# Machine-learning estimates for materials that may not exist

[ML-DFT-r2SCAN] Mg2Mo3N4 (C2/m): bulk modulus = 233 GPa
[ML-DFT-r2SCAN] ordered Al2CTe0.5S0.5 (I-4), neutral carbon vacancy defect (VC), at the C-rich extreme: formation energy = 2.5 eV
[ML-DFT-r2SCAN] GaTiAsO6 (P42nm): static dielectric constant = 25
[ML-DFT-r2SCAN] face-centered cubic Pt, isolated Al solute atom: heat of solution from its element = -3.0 eV
[ML-r2SCAN+rVV10 with HSE06 band edges] P6/mmm CoSn(10-10) on Fm-3m RbCl(100) (remark: this method failed a lab check): electron barrier = 2.2 eV
[ML-DFT-r2SCAN] MoNaSbO5(100) surface (P21/c): ionization energy = 6.9 eV
[ML-DFT-r2SCAN] ordered BaSi0.25Sn0.75F6 (C2221): bulk modulus = 43 GPa
[ML-DFT-r2SCAN] InCuPt2(111) surface (P4/mmm): adsorption energy of H by r2SCAN = -0.7 eV